# Estimates from a network trained on simulations for real and hypothetical materials (not calculations)

* Rb₂Ga₃BIr₂Se₁₀ [P-1, #2]: ML-r2SCAN+rVV10 mean electron mass 1.0 electron masses